{"formula": "CdAlSbTe", "sg": "Pmm2", "xc": "ML-HSE06 hybrid DFT", "predicted bandgap [eV]": 1.43}
{"formula": "AlTaO4", "sg": "Cmmm", "xc": "ML-G0W0 with spin-orbit coupling", "predicted bandgap [eV]": 4.12}
{"formula": "U7CuSe14Br10", "sg": "I4mm", "xc": "ML-HSE06 hybrid DFT", "predicted bandgap [eV]": 1.28}
{"formula": "La3Co21Bi15As7Rh8", "sg": "P4/mmm", "xc": "ML-HSE06 hybrid DFT", "predicted bandgap [eV]": 0.00}
{"formula": "LiCr3S3", "sg": "P63/m", "xc": "ML-HSE06 hybrid DFT", "predicted bandgap [eV]": 1.80}
{"formula": "TiN2O6", "sg": "P-31c", "xc": "ML-HSE06 hybrid DFT", "predicted bandgap [eV]": 3.57}
{"formula": "V15Te19", "sg": "R-3c", "xc": "ML-HSE06 hybrid DFT", "predicted bandgap [eV]": 0.00}
{"formula": "MgIr2Sn", "sg": "R3m", "xc": "ML-HSE06 hybrid DFT", "predicted bandgap [eV]": 0.00}
{"formula": "BeZn2Cd3Hg4Sb4O4", "sg": "P-1", "xc": "ML-HSE06 hybrid DFT", "predicted bandgap [eV]": 0.00}
{"formula": "C7H6N4O4", "sg": "P-1", "xc": "ML-HSE06 hybrid DFT", "predicted bandgap [eV]": 3.08}
{"formula": "Co2PSe4", "sg": "Cm", "xc": "ML-HSE06 hybrid DFT", "predicted bandgap [eV]": 0.00}
{"formula": "CuAuO2", "sg": "C2/m", "xc": "ML-HSE06 hybrid DFT", "predicted bandgap [eV]": 0.46}
{"formula": "FeP4PbO10", "sg": "P1", "xc": "ML-HSE06 hybrid DFT", "predicted bandgap [eV]": 3.64}
{"formula": "NaAgNpS3", "sg": "Cmcm", "xc": "ML-HSE06 hybrid DFT", "predicted bandgap [eV]": 2.03}
{"formula": "CsSbCl4", "sg": "P2/c", "xc": "an ML model of an optimally tuned hybrid with spin-orbit coupling", "predicted bandgap [eV]": 5.09}
{"formula": "BeSi2B2", "sg": "P63mc", "xc": "ML-HSE06 hybrid DFT", "predicted bandgap [eV]": 0.61}